Machine-learning estimates, not calculations

yttrium fluoride (010)/tin telluride (110) by ML-predicted r2SCAN+rVV10 -> work of separation 0.4 J/m²
nickel monoboride (010)/silicon triboride (010) by ML-predicted r2SCAN+rVV10 (remark: this method failed a lab check: work of separation) -> work of separation 2.7 J/m²
yttrium sesquicarbide (110)/rubidium bromide (100) by ML-predicted r2SCAN+rVV10 (remark: this method failed a lab check: work of separation) -> work of separation 0.6 J/m²
fcc cobalt (111)/LaRh (010) by ML-predicted r2SCAN+rVV10 -> work of separation 2.5 J/m²
Pm-3m YPd3(110) on Pnnm Ti2Se(010) by ML-predicted r2SCAN+rVV10 -> work of separation 3.1 J/m²
Nb(110) on N-ended MoN(11−20) (δ-MoN structure) by ML-predicted r2SCAN+rVV10 (remark: this method has passed no lab check, and failed one on pairs that react) -> work of separation 4 J/m²
zinc (0001) deposited on titanium dioxide (101) (anatase structure) by ML-predicted r2SCAN+rVV10 (remark: this method failed a lab check: a work of adhesion's change between two substrates) -> work of separation 0.6 J/m²
CuPd (110) deposited on Ti-ended titanium silicon carbide (0001) (312 MAX structure) by ML-predicted r2SCAN+rVV10 (remark: this method has passed no lab check, and failed one on pairs that react) -> work of separation 4.7 J/m²
β-W (111)/hexagonal molybdenum ditelluride (0001) by ML-predicted r2SCAN+rVV10 (remark: this method failed a lab check: work of separation) -> work of separation 2 J/m²
Ti$_5$Te$_4$ (110)/chromium aluminum carbide (0001) by ML-predicted r2SCAN+rVV10 -> work of separation 2.5 J/m²
tin selenide (010) [Cmcm]/lanthanum oxybromide (001) by ML-predicted r2SCAN+rVV10 -> work of separation 0.3 J/m²
P6/mmm SrAg5(0001) on R-3c Ti2O3(0001) by ML-predicted r2SCAN+rVV10 -> work of separation 1.5 J/m²
tungsten mononitride (10-12)/lanthanum fluorosulfide (001) by ML-predicted r2SCAN+rVV10 (remark: this method failed a lab check: work of separation) -> work of separation 2 J/m²
Pm-3m ErMg(110) on P-3m1 Zr5Te6(11-20) by ML-predicted r2SCAN+rVV10 -> work of separation 1.9 J/m²
tantalum trisulfide (10-2)/PtSn (10-10) by ML-predicted r2SCAN+rVV10 -> work of separation 0.4 J/m²
potassium chloride (100)/cadmium telluride (100) by ML-predicted r2SCAN+rVV10 -> work of separation 0.3 J/m²